Neural-network predictions for possibly hypothetical materials.

* Pd₄Tl₃ [Cmcm]: ML-DFT-r2SCAN predicted band-gap energy 0.0 eV
* B7AsP6 [R3], (21-31) surface: an ML model of the study of adsorption in HSE06 (starting from r²SCAN's structures) HSE06 adsorption energy of CO -1.4 eV
* junction between KₓNa₁₋ₓNbO₃ (x = 0.5) and BiScO₃ (substrate: KTaO₃(001)): an ML model of a dielectric-dependent hybrid with spin–orbit coupling (remark: this method failed a lab check) VBM of K₀.₅Na₀.₅NbO₃ relative to BiScO₃ -0.7 eV
* InLa2N3 [Cc], interstitial N: ML-DFT-HSE06 (remark: further charges may be stable) (+/0) thermodynamic transition level above the valence band edge 1.1 eV
* Sc₃Ga₂Ge₂Au₂ [I4/mmm]: ML-DFT-r2SCAN ħω_p 3.2 eV
* La₂Al₄O₉ [Pbam]: ML-DFT-r2SCAN ε_inf 3.5
* BaTi6O13 [P-1]: ML-DFT-r2SCAN ε(0) 50
* PdCuTi₂(0001) [P3̄m1]: ML-DFT-r2SCAN workfunction 4.1 eV
* Sr₂Tl₂TeSF₂ [P4mm]: ML-DFT-r2SCAN electron effective mass 0.3 m_0
* ordered Ba₀.₅Sr₀.₅Pt [P6̄m2]: ML-DFT-r2SCAN ħω_p 1.8 eV
* Dy₂Y₂Ge₃(210) [Pm3̄n]: an ML model of the study of adsorption in HSE06+D4 (starting from r²SCAN+rVV10's structures) ΔE_ads of S (HSE06-D4) -3.4 eV
* LiTi₂In₃(001) [P4/mmm]: an ML model of the study of adsorption in HSE06+D4 (starting from r²SCAN's structures) ΔE_ads of H (HSE06-D4) -0.5 eV
* GeSiSe3 [C2/m]: ML-DFT-r2SCAN hole effective mass mp* 0.9 m_0
* SnTaOx glass (Sn:Ta = 84:16): ML-r²SCAN+rVV10 (remark: a learned potential made the glass) formation energy relative to the pure elements -1.9 eV atom⁻¹
* Ge–Si–Te–Se glass (26 at.% Ge, 5 at.% Si, 59 at.% Te and 10 at.% Se): ML-r²SCAN+D3 (remark: a learned potential made the glass) predicted electronic gap not counting tail states 1.0 eV
* IrO₂(110)/1L-h-BN junction: ML-r²SCAN+rVV10 work of adhesion W_adh for rigid separation 0.7 J m⁻²